Surrogate-model predictions

ML-r²SCAN gives BaMoO₄ (#2) a vibrational free energy (298 K) of 22 meV/atom.
ML-r²SCAN gives Ga2O2(SiO3) (C2/c) a vibrational free energy (298 K) of 65 meV/atom.
ML-r²SCAN gives Zr₂Nb₃As₂P₃Pd₅ (#12) a vibrational free energy (298 K) of -15 meV/atom.
ML-r²SCAN predicts that CaRhF₆ (#12) has a vibrational free energy (298 K) of 11 meV/atom.
ML-r2SCAN+rVV10 predicts that Tl2Ge2Se5 (C2/c) has a vibrational free energy (298 K) of -61 meV/atom.
ML-r²SCAN predicts that MgSO₄ (#15) has a vibrational free energy (298 K) of 77 meV/atom.
ML-r2SCAN+rVV10 predicts that MnTeS₄ (#12) has a vibrational free energy (298 K) of -7 meV/atom.
ML-r2SCAN+U predicts that CaNi3(HfO3)4 (R32) has a vibrational free energy (298 K) of 33 meV/atom.
ML-r2SCAN+U gives ordered Ba₃.₅Sr₀.₅MnBi₃O₁₂ (#115) a vibrational free energy (298 K) of 1 meV/atom.
ML-r²SCAN gives AgSb₃O₈ (#11) a vibrational free energy (298 K) of 39 meV/atom.
ML-r2SCAN+rVV10 gives La₃AlBi₅ (#193) a vibrational free energy (298 K) of -72 meV/atom.
ML-r²SCAN gives C₂H₂F₃NO (#19) a vibrational free energy (298 K) of 129 meV/atom.
ML-r2SCAN+rVV10 predicts that Ba3Zn2C2 (P21/m) has a vibrational free energy (298 K) of -32 meV/atom.
ML-r2SCAN+rVV10 gives C2S3 (P-31m) a vibrational free energy (298 K) of 49 meV/atom.
ML-r²SCAN predicts that Ba₂Sb₂O₅ (#62) has a vibrational free energy (298 K) of 0 meV/atom.
ML-r²SCAN predicts that PdCr₂AlPb₂ (#194) has a vibrational free energy (298 K) of -43 meV/atom.
ML-r2SCAN+rVV10 predicts that LaYSb (I4/mmm) has a vibrational free energy (298 K) of -55 meV/atom.
ML-r²SCAN predicts that Ir₃Zn (#2) has a vibrational free energy (298 K) of -30 meV/atom.
ML-r2SCAN+U predicts that Cr₂FeN₆O₁₈ (#61) has a vibrational free energy (298 K) of 78 meV/atom.
ML-r²SCAN predicts that InGe₈BiMo₁₀ (#8) has a vibrational free energy (298 K) of -12 meV/atom.
ML-r2SCAN+rVV10 predicts that CsNa₂Au₃Se₂ (#166) has a vibrational free energy (298 K) of -70 meV/atom.
ML-r²SCAN gives Cu2MgSnSe4 (I-42m) a vibrational free energy (298 K) of -36 meV/atom.
ML-r²SCAN gives ZrFe₄B (#191) a vibrational free energy (298 K) of 11 meV/atom.
ML-r²SCAN predicts that SrSm₂Al₂O₇ (#9) has a vibrational free energy (298 K) of 42 meV/atom.
ML-r2SCAN+U predicts that Ca3Ti9SnO22 (P2) has a vibrational free energy (298 K) of 43 meV/atom.
ML-r²SCAN predicts that ordered Zr₀.₅Ti₀.₂₅Hf₀.₂₅ (#225) has a vibrational free energy (298 K) of -43 meV/atom.
ML-r2SCAN+rVV10 predicts that Ba₄ZrSb₄ (#218) has a vibrational free energy (298 K) of -71 meV/atom.
ML-r2SCAN+rVV10 gives KZrPd₂Cl₁₈ (#14) a vibrational free energy (298 K) of -28 meV/atom.
ML-r2SCAN+rVV10 gives Co(HfH₄N₂Se)₂(SeHfN)₂ (#2) a vibrational free energy (298 K) of 118 meV/atom.
ML-r2SCAN+rVV10 predicts that Li₂TePbO₆ (#1) has a vibrational free energy (298 K) of 42 meV/atom.
ML-r²SCAN predicts that Al₃MnGaS₇ (#173) has a vibrational free energy (298 K) of 10 meV/atom.
ML-r2SCAN+U gives HoCr₂GaRu₂O₁₂ (#4) a vibrational free energy (298 K) of 50 meV/atom.